Estimated by a model fitted to DFT

- SiC (F-43m), Ni migration by the vacancy mechanism, 3C, on C's site, paired with a vacancy of C, charge +2: ML-r2SCAN migration barrier 5.86 eV
- AlN, diffusion of the K_Al-V_Al complex, 5- charge state: ML-predicted r2SCAN migration barrier 2.74 eV
- MgO (Fm-3m), Ge migration by the interstitial mechanism, rock-salt, charge -2: ML-HSE06 migration barrier 1.16 eV
- ZnTe, migration of the H interstitial, 1- charge state: ML-r2SCAN migration barrier 0.84 eV
- Y2O3 (#206), migration of the Hf interstitial, bixbyite, 4+ charge state: ML-predicted r2SCAN migration barrier 2.06 eV
- GeO2 (#152), migration of the B interstitial, α-quartz, 3+ charge state: ML-predicted r2SCAN migration barrier 0.82 eV
- Ge, migration of the Au interstitial, 1+ charge state: ML-estimated HSE06 migration barrier 0.27 eV
- ZrO2 (#137), diffusion of the N_O-V_O complex, tetragonal, 3+ charge state: surrogate HSE06 migration barrier 1.76 eV
- GaSb (F-43m), S migration by the interstitial mechanism, zinc-blende, charge 0: ML-estimated r2SCAN migration barrier 0.84 eV
- InP, migration of the Al interstitial, 3+ charge state: estimated HSE06 migration barrier 1.46 eV
- YOF (R-3m), Lu migration by the vacancy mechanism, rhombohedral, on Y's site, paired with a vacancy of Y, charge -3: surrogate r2SCAN migration barrier 3.08 eV
- SiO2 (P3221), Cu migration by the interstitial mechanism, α-quartz, charge 0: ML-r2SCAN migration barrier 0.14 eV
- Ga2O3 (#12), migration of the N interstitial, β-phase, 3- charge state: ML-predicted r2SCAN migration barrier 1.4 eV
- Si2N2O (#36), migration of the Mo interstitial, orthorhombic, 3+ charge state: ML-estimated HSE06 migration barrier 0.91 eV
- TaC (#225), diffusion of the Cr_Ta-V_Ta complex, rock-salt: ML-r2SCAN migration barrier 4.64 eV
- La2O3 (#164), migration of the Si interstitial, hexagonal, 2- charge state: ML-estimated HSE06 migration barrier 1.16 eV
- Cu2O (#224), migration of the Sb interstitial, cuprite, 3+ charge state: ML-r2SCAN migration barrier 0.84 eV
- HfO2 (#14), migration of the vanadium interstitial, monoclinic, 5+ charge state: ML-estimated HSE06 migration barrier 2.14 eV
- AlAs, diffusion of the Cl_As-V_As complex, 1+ charge state: ML-r2SCAN migration barrier 2.57 eV